ML-r2SCAN+rVV10 predicts that the (100) surface plane of Na2Se [Pnma, #62] has an ionization energy of 3.58 eV.
ML-r²SCAN predicts that the (111) surface plane of SnV2O7 [Pa-3, #205] has an ionization energy of 8.43 eV.
ML-r2SCAN+U predicts that the (001) surface of TeO3 [P212121] has an ionization energy of 8.54 eV.
ML-r²SCAN gives the (101) surface of Li4Ca(BO3)2 [Pnnm] an ionization energy of 4.96 eV.
ML-r²SCAN predicts that the (311) surface plane of Mg6Zr9N16 [C2/m, #12] has an ionization energy of 4.19 eV.
ML-r²SCAN gives the (10-1) surface plane of Hg3Zn5Se8 [Pm, #6] an ionization energy of 5.78 eV.
ML-r²SCAN gives the (100) surface of Gd2Ti2O7 [Fd-3m] an ionization energy of 5.91 eV.
ML-r2SCAN+rVV10 predicts that the (20-1) surface plane of Mn(SCN)2 [C2/m, #12] has an ionization energy of 5.81 eV.